ML-r2SCAN+U predicts that orthorhombic Ir<sub>2</sub>O<sub>4</sub>(PO<sub>4</sub>) (space group P2<sub>1</sub>2<sub>1</sub>2<sub>1</sub>) has a reflectance (550 nm) of 23.4 %.